A fitted model's guesses for materials that may not exist (not calculations):

Mg6IrBi2 (space group Immm); ML-r2SCAN+rVV10; formation enthalpy: -0.2 eV per atom
Hf (space group P63/mmc), dilute Si solute; ML-r2SCAN; heat of solution with respect to the pure elemental solute: -0.6 eV
YSc2Sn (space group Cmcm); ML-r2SCAN; predicted E_gap: 0.0 eV
triclinic C₁₂H₂₄CsCl₂N₆O₇ (space group No. 1); ML-r2SCAN+rVV10; effective mass of holes: 18 mₑ